Rough figures, taken from calculations and perturbed at random

| formula | symmetry | case | functional | remark | result |
|---|---|---|---|---|---|
| germanium | - | complex of the Li interstitial and substitutional B on the Ge site at nearest-neighbour separation | approximate HSE06 | - | binding energy with pair and constituents neutral 0.99 eV |
| monoclinic HfO2 | P21/c | Sr_Hf substitutional defect with S on the O sublattice as its nearest neighbour | approximate HSE06 | - | defect-pair binding energy for S_O(0) + Sr_Hf(-2) → S_O–Sr_Hf(-2) 0.67 eV |
| Si2N2O | Cmc21 | C on N's site next to P on Si's site | approximate HSE06 | - | binding energy with pair and constituents neutral 4.16 eV |
| rhombohedral LaAlO3 | - | first-neighbour pair formed by the Al vacancy and the O vacancy | approximate HSE06 | the host may rearrange around v_Al–v_O(+1); the host may rearrange around v_Al(-1) | binding energy (positive if they attract) (v_Al(-1) + v_O(+2) → v_Al–v_O(+1)) 1.38 eV |
| zinc-blende GaAs | - | C on As's site next to Ga on As's site | approximate HSE06 | - | energy lowering upon pairing, C_As(-1) + Ga_As(0) → C_As–Ga_As(-1) 0.07 eV |
| diamond cubic Si | Fd-3m | substitutional aluminum on the silicon sublattice paired with phosphorus in place of one silicon atom | approximate HSE06 | - | binding energy (positive if they attract) (between neutral defects) 1.78 eV |
| wurtzite AlN | - | substitutional O on the N site next to C on the N sublattice | approximate HSE06 | - | binding energy evaluated at mid-gap 0.38 eV |
| wurtzite GaN | - | nearest-neighbor pair of In in place of one Ga atom and an Al atom occupying a Ga site | approximate HSE06 | - | Fermi-level-dependent binding energy at the valence band's top 0.44 eV |
| α-quartz SiO2 | - | As-on-Si substitution directly beside substitutional Al on the Si site | approximate HSE06 | - | E_B (neutral) 4.3 eV |